Rough figures, taken from calculations and perturbed at random

approximate HSE06 run on zinc-blende SiGe, single Si vacancy with the B-on-Ge substitution as its nearest neighbour, an ordered alloy finished: transition level above valence band (+1/0) = -0.22 eV
approximate HSE06 run on orthorhombic Si2N2O, Al_Si-Al_Si complex finished: -1/-2 ionization level above the VBM = 1.76 eV
approximate HSE06 run on hafnon, HfSiO4, one Si atom in place of a host Hf atom next to the Ti_Hf substitutional defect (remark: the host may rearrange around Si_Hf–Ti_Hf(+2)) finished: transition level above valence band (+2/+1) = 0.84 eV
approximate HSE06 run on molybdenite (MoS2) [P63/mmc], 1NN complex of an empty Mo lattice site with C at a site normally held by S (remark: C_S–v_Mo can rearrange into a lower defect) finished: ε(0/-1) − E_V = 0.81 eV
approximate HSE06 run on rhombohedral LaAlO3, Sr on the La site beside Mg at an Al site (remark: the host may rearrange around Mg_Al–Sr_La(+2); the host may rearrange around Mg_Al–Sr_La(+1)) finished: +2/+1 charge-state transition energy above the VBM = 0.46 eV
approximate HSE06 run on α-Al2O3, nearest-neighbor pair of an Y_Al substitution and Ga replacing an Al atom finished: location of ε(+1/0) above the valence band edge = -0.06 eV
approximate HSE06 run on zinc-blende GaAs [F-43m], Ga on the As sublattice with Zn substituting for Ga as its nearest neighbour finished: +1/0 level relative to the VBM = -0.22 eV
approximate HSE06 run on baddeleyite-type HfO2, C_O-Ta_Hf pair finished: energy of the -1/-2 transition above the valence band top = 5.4 eV
approximate HSE06 run on wurtzite GaN, Ca_Ga-Sn_Ga pair finished: +1/0 level relative to the VBM = 0.57 eV
approximate HSE06 run on HfZrO4 [Pc], Ga on Hf's site next to a vacancy of O, an ordered alloy finished: transition level for -1/-2 relative to the VBM = 5.31 eV
approximate HSE06 run on c-Si, F_i defect in the first coordination shell of the H_i defect (remark: at or just beyond a band edge in HSE06) finished: thermodynamic +2/0 level above the valence band = -0.16 eV
approximate HSE06 run on rock-salt MgO, sodium in place of one magnesium atom paired with titanium substituting for magnesium finished: transition level for 0/-1 relative to the VBM = 5.39 eV
approximate HSE06 run on wurtzite AlN, complex of S substituting for N and substitutional Sc on the Al sublattice finished: transition level above valence band (+1/0) = 4.91 eV
approximate HSE06 run on β-Ga2O3, substitutional Li on the Ga site as a nearest neighbour of a single Ti atom replacing Ga finished: ε(+1/0) referenced to the valence band edge = 1.09 eV
approximate HSE06 run on rutile SnO2, one Zn atom in place of a host Sn atom paired with Zn substituting for Sn at nearest-neighbour distance (remark: Zn_Sn–Zn_Sn(-4) may not be converged) finished: ε(-3/-4) − E_V = 2.58 eV
approximate HSE06 run on diamond (C), Be_C substitution finished: +1/0 ionization level above the VBM = 0.26 eV
approximate HSE06 run on germanium, S on the Ge sublattice directly beside an extra O atom between lattice sites finished: +2/+1 level, VBM-referenced = 0.55 eV
approximate HSE06 run on monoclinic ZrO2, one N atom in place of a host O atom and a single Ca atom replacing Zr on neighbouring sites finished: ε(+2/+1) − E_V = 1.57 eV
approximate HSE06 run on A-type La2O3, Ge on La's site next to Zr on La's site (remark: Ge_La–Zr_La(0) has rearranged away from the named sites; the host may rearrange around Ge_La–Zr_La(0)) finished: +2/0 level, VBM-referenced = 3.91 eV
approximate HSE06 run on wurtzite ZnO [P63mc], V_Zn vacancy beside the Zn vacancy (remark: the host may rearrange around v_Zn–v_Zn(-1)) finished: -1/-3 thermodynamic level (from VBM) = 1.18 eV
approximate HSE06 run on rutile GeO2 [P42/mnm], N_O-N_O pair finished: +2/0 level relative to the VBM = 1.03 eV
approximate HSE06 run on 4H-SiC, one Mg atom in place of a host Si atom in the first coordination shell of S at a site normally held by C (remark: at or just beyond a band edge in HSE06) finished: transition level above valence band (+2/+1) = -0.14 eV